Learned estimates of DFT results for known or invented materials (not simulated directly)

Formula, Theory, Remark, Electron barrier [eV]
Ag(111)/InSe monolayer junction, ML-r2SCAN+rVV10 with HSE06 band edges, this method failed a lab check, 0.14
ZrSiSe/h-BN monolayer junction, ML-r2SCAN+rVV10 with HSE06 band edges, this method failed a lab check, 3.78
HfSiS/h-BN monolayer junction, ML-r2SCAN+rVV10 with HSE06 band edges, this method failed a lab check, 3.63
Co(0001)/Sb2Te3 monolayer junction, ML-r2SCAN+rVV10 with HSE06 band edges, this method failed a lab check, -0.35
Sn(101)/MoSSe monolayer (S side down) junction, ML-r2SCAN+rVV10 with HSE06 band edges, this method failed a lab check, 0.38
monolayer SnSe2 on Tl(10-10), ML-r2SCAN+rVV10 with HSE06 band edges, this method failed a lab check, 0.05
monolayer SnSe on Pd(111), ML-r2SCAN+rVV10 with HSE06 band edges, this method failed a lab check, 0.71
Bi(0001)/WS2 monolayer junction, ML-r2SCAN+rVV10 with HSE06 band edges, this method failed a lab check, 0.31
VTe2/antimonene monolayer junction, ML-r2SCAN+rVV10 with HSE06 band edges, this method failed a lab check, 1.23
CuZn(110)/ZrSe2 monolayer junction, ML-r2SCAN+rVV10 with HSE06 band edges, this method failed a lab check, 0.24
monolayer α-In2Se3 (tetrahedral In down) on Pd(110), ML-r2SCAN+rVV10 with HSE06 band edges, this method failed a lab check, 0.51
Cu(100)/BiOBr monolayer junction, ML-r2SCAN+rVV10 with HSE06 band edges, this method failed a lab check, -0.51
monolayer WSi2N4 on Pd(100), ML-r2SCAN+rVV10 with HSE06 band edges, this method failed a lab check, 1.08
RhTe2/SnSe monolayer junction, ML-r2SCAN+rVV10 with HSE06 band edges, this method failed a lab check, 1.31
Zn(10-10)/α-In2Se3 monolayer (octahedral In down) junction, ML-r2SCAN+rVV10 with HSE06 band edges, this method failed a lab check, -0.49
RhTe2/WSSe monolayer (S side down) junction, ML-r2SCAN+rVV10 with HSE06 band edges, this method failed a lab check, 0.88
NiAl(110)/TiS3 monolayer junction, ML-r2SCAN+rVV10 with HSE06 band edges, this method failed a lab check, 0.12
Au(100)/Bi2Te3 monolayer junction, ML-r2SCAN+rVV10 with HSE06 band edges, this method failed a lab check, -0.60
PdTe2/PtSe2 monolayer junction, ML-r2SCAN+rVV10 with HSE06 band edges, this method failed a lab check, 0.75
Al(110)/SnO monolayer junction, ML-r2SCAN+rVV10 with HSE06 band edges, this method failed a lab check, 1.63
monolayer SnO on Hf(0001), ML-r2SCAN+rVV10 with HSE06 band edges, this method failed a lab check, 1.60
monolayer SnS on Ga(010), ML-r2SCAN+rVV10 with HSE06 band edges, this method failed a lab check, 0.89
Pd(100)/α-In2Se3 monolayer (tetrahedral In down) junction, ML-r2SCAN+rVV10 with HSE06 band edges, this method failed a lab check, 0.42
monolayer WSSe (Se side down) on Td-WTe2, ML-r2SCAN+rVV10 with HSE06 band edges, this method failed a lab check, 1.26
monolayer antimonene on Ru(0001), ML-r2SCAN+rVV10 with HSE06 band edges, this method failed a lab check, 0.90
Pt(111)/antimonene monolayer junction, ML-r2SCAN+rVV10 with HSE06 band edges, this method failed a lab check, 0.98
1T-TaS2/Bi2Te3 monolayer junction, ML-r2SCAN+rVV10 with HSE06 band edges, this method failed a lab check, 0.06
Pd(100)/BiOBr monolayer junction, ML-r2SCAN+rVV10 with HSE06 band edges, this method failed a lab check, -0.23
Ca2N/SnO monolayer junction, ML-r2SCAN+rVV10 with HSE06 band edges, this method failed a lab check, 1.60
monolayer ZrSe3 on Sn(101), ML-r2SCAN+rVV10 with HSE06 band edges, this method failed a lab check, 0.37
monolayer SnSe on HfTe2, ML-r2SCAN+rVV10 with HSE06 band edges, this method failed a lab check, 1.44
AuAl2(111)/BiOCl monolayer junction, ML-r2SCAN+rVV10 with HSE06 band edges, this method failed a lab check, -0.37